In place of calculations or measurements, all entries below give a machine-learned model's estimate of what the named method would yield. Some random noise has been added.

The estimated r2SCAN meta-GGA prediction for the best-site segregation energy (interface minus semiconductor interior) of the Cu interstitial where Ta2Co meets Si (111) (remark: an idealized interface) is -1.3 eV.
In this work, the best-site segregation energy for interstitial H at the HfZn2 (relaxed from COD 7221109)/Si (001) interface (remark: an idealized interface) at the estimated r2SCAN meta-GGA level is -1.1 eV.
The estimated r2SCAN meta-GGA data give the interfacial dopant segregation energy for the PdGa/Si (001) heterointerface hosting an extra Ru atom between lattice sites (remark: an idealized interface) as about -1.2 eV.
Estimated best-site segregation energy for C at an interstitial site at the plane of contact between amorphous Ti0.8Zr0.2O2 and Ge (001) (remark: an idealized interface; a learned potential made the glass) (estimated r2SCAN meta-GGA): -0.3 eV.
Modelling the Mg-on-Si substitution at the junction of LaOs2 (relaxed from COD 1537874) and Si (111) (remark: an idealized interface) with estimated r2SCAN meta-GGA, one finds that the segregation energy (dopant energy at the best interface site minus that inside the semiconductor) is -3.0 eV.
What does estimated r2SCAN meta-GGA give for the interfacial segregation energy of the Ti_i defect at the boundary between Si (111) and a film of Y5Ge3 (remark: an idealized interface)? -1.1 eV.
For the Cu_i defect where amorphous Zr0.6Tm0.4O1.54N0.17 meets Si (001) (remark: an idealized interface; a learned potential made the glass), the minimum segregation energy (interface minus semiconductor interior, at the most favourable site) at the estimated r2SCAN meta-GGA level of theory is -2.0 eV.
With exchange and correlation described by estimated r2SCAN meta-GGA, the solute segregation energy (energy with the dopant at its preferred interface site less that with it in the semiconductor) for the B interstitial at the boundary between Si (110) and a film of LaGa2 (remark: an idealized interface) is about -3.3 eV.
For the F_i defect at the plane of contact between PtAl2 and Ge (001) (remark: an idealized interface), we find the estimated r2SCAN meta-GGA minimum segregation energy (interface minus semiconductor interior, at the most favourable site) to be about -0.82 eV.
Our estimated r2SCAN meta-GGA estimate of the segregation energy per atom (most stable interface position minus a position inside the semiconductor) for one Se atom in place of a host Ge atom at the boundary between Ge (001) and a film of Hf5Si3 (remark: an idealized interface) is about -3.20 eV.
The value we adopt for the estimated r2SCAN meta-GGA segregation energy (final minus initial energy as the dopant leaves the semiconductor interior for the best interface site) of one Sb atom in place of a host Si atom at the interface that Si (001) forms with YRh2 (relaxed from COD 1537870) (remark: an idealized interface) is about -0.5 eV.
